Estimates for ideal, clean interfaces

hexagonal TaS2(0001) on top of orthorhombic Cu3Ge(001)
functional: estimated r²SCAN+rVV10
work of separation: 1.14 J/m^2

γ′-Cu3Al(001) on top of cubic GeTe(111)
functional: estimated r²SCAN+rVV10
remark: this method failed a lab check: work of separation
work of separation: 1.18 J/m^2

α-BaCu2S2(100) on top of TiO2(101) [I4_1/amd]
functional: estimated r²SCAN+rVV10
work of separation: 0.88 J/m^2

Re(0001) on a Sr-terminated SrZrO3(010) substrate
functional: estimated r²SCAN+rVV10
remark: this method failed a lab check: a work of adhesion's change between two substrates
work of separation: 0.99 J/m^2

fcc Ag(110) on top of orthorhombic ZnSiN2(010)
functional: estimated r²SCAN+rVV10
remark: this method failed a lab check: work of separation
work of separation: 1.1 J/m^2

CsCl-type HoHg(110) on top of tetragonal K2PdCl4(201)
functional: estimated r²SCAN+rVV10
remark: this method failed a lab check: work of separation
work of separation: 1.6 J/m^2

trigonal HfTe2(0001) on top of cubic Ca3SnO(110)
functional: estimated r²SCAN+rVV10
remark: this method failed a lab check: work of separation
work of separation: 0.85 J/m^2

CrB-type NiB(110) on top of cubic CuI(110)
functional: estimated r²SCAN+rVV10
remark: this method failed a lab check: work of separation
work of separation: 1.32 J/m^2

tetragonal NbAs(103) on top of L12 VRh3(110)
functional: estimated r²SCAN+rVV10
work of separation: 3.46 J/m^2

body-centered tetragonal In(001) on top of tetragonal Ba2Nb5O9(001)
functional: estimated r²SCAN+rVV10
work of separation: 0.92 J/m^2

P6/mmm FeSn(20-21) on C2/m CuAl(11-2)
functional: estimated r²SCAN+rVV10
work of separation: 2.27 J/m^2

Pm-3m NdZn(110) on R-3m PdCoO2(0001)
functional: estimated r²SCAN+rVV10
work of separation: 4.48 J/m^2

orthorhombic HfSi2(010) on top of trigonal MgO2H2(0001)
functional: estimated r²SCAN+rVV10
remark: this method failed a lab check: work of separation
work of separation: 0.32 J/m^2

tetragonal TiSb2(101) on top of fcc Ni(100)
functional: estimated r²SCAN+rVV10
work of separation: 3.2 J/m^2

D022 NbGa3(001) on top of fcc Ag(110)
functional: estimated r²SCAN+rVV10
work of separation: 2.02 J/m^2

fcc Cu(110) on top of WC-type MoP(0001)
functional: estimated r²SCAN+rVV10
work of separation: 3.88 J/m^2

1T-PdTe2(0001) on top of rhombohedral Bi(0001)
functional: estimated r²SCAN+rVV10
work of separation: 0.46 J/m^2

hexagonal Re(10-10) on top of cubic LaRh2(100)
functional: estimated r²SCAN+rVV10
work of separation: 3.81 J/m^2

Im-3m Ir3Ge7(100) on P6/mmm YSi2(10-10)
functional: estimated r²SCAN+rVV10
work of separation: 1.89 J/m^2

hexagonal Co(10-10) on top of tetragonal Si3Ge(110) [diamond structure (100)]
functional: estimated r²SCAN+rVV10
remark: this method failed a lab check: work of separation
work of separation: 3.19 J/m^2

Pmmn TaNi3(010) on Fm-3m TbTe(100)
functional: estimated r²SCAN+rVV10
work of separation: 2.87 J/m^2

orthorhombic Y3Ge4(001) on top of bcc W(100)
functional: estimated r²SCAN+rVV10
work of separation: 3.46 J/m^2

Cu(001) on an YTaO4(010) substrate
functional: estimated r²SCAN+rVV10
remark: this method failed a lab check: a work of adhesion's change between two substrates
work of separation: 0.87 J/m^2

Cmcm NiB(111) on P63/mmc MnSb(10-10)
functional: estimated r²SCAN+rVV10
work of separation: 1.91 J/m^2

Ce(001) on a CaTiO3(100) substrate
functional: estimated r²SCAN+rVV10
remark: this method failed a lab check: a work of adhesion's change between two substrates
work of separation: 2.03 J/m^2

CsCl-type NdCd(100) on top of hexagonal LaGa2(0001)
functional: estimated r²SCAN+rVV10
work of separation: 2.58 J/m^2

rhombohedral PtTe(0001) on top of tetragonal TlInSe2(100)
functional: estimated r²SCAN+rVV10
remark: this method failed a lab check: work of separation
work of separation: 0.34 J/m^2

Re(0001) on a TiAl-terminated Ti3AlC(001) substrate
functional: estimated r²SCAN+rVV10
remark: this method has passed no lab check, and failed one on pairs that react
work of separation: 4.02 J/m^2

Im-3m Li(111) on R-3m PdCoO2(01-15)
functional: estimated r²SCAN+rVV10
work of separation: 3.83 J/m^2

tetragonal PdS(001) on top of cubic CdTe(100)
functional: estimated r²SCAN+rVV10
work of separation: 0.9 J/m^2

hexagonal Ti(10-11) on top of hexagonal WC(11-20)
functional: estimated r²SCAN+rVV10
work of separation: 6.39 J/m^2

orthorhombic Sr3Sn2O7(100) on top of tetragonal LaOCl(001)
functional: estimated r²SCAN+rVV10
work of separation: 0.58 J/m^2